Machine-learning estimates, not calculations

We ran ML-predicted r2SCAN+rVV10 on the Nb2GaC (10-10)/TiRu (110) interface and found that its interfacial work of separation is 2.77 J/m^2.
When the NiSi2 (110)/Pt (100) interface is calculated with ML-predicted r2SCAN+rVV10, the interfacial work of separation is 4.49 J/m^2.
When the Pt (110)/BiFeO3 (11-20) interface is calculated with ML-predicted r2SCAN+rVV10 (remark: this method failed a lab check: work of separation), the interfacial work of separation is 2.04 J/m^2.
We ran ML-predicted r2SCAN+rVV10 on Tl(0001) on Ta-ended TaN(0001) (tungsten carbide structure) (remark: this method has passed no lab check, and failed one on pairs that react) and found that its interfacial work of separation is 2.47 J/m^2.
When R-3m B6O(10-11) on Pnnm FeAs2(010) is calculated with ML-predicted r2SCAN+rVV10, the interfacial work of separation is 2.78 J/m^2.
We ran ML-predicted r2SCAN+rVV10 on the PtSb (10-11)/Mo (100) interface and found that its interfacial work of separation is 3.94 J/m^2.
We ran ML-predicted r2SCAN+rVV10 on the BeTe (100)/ZrSe3 (001) interface and found that its interfacial work of separation is 0.41 J/m^2.
We ran ML-predicted r2SCAN+rVV10 on the CsF (100)/LiH (100) interface and found that its interfacial work of separation is 0.28 J/m^2.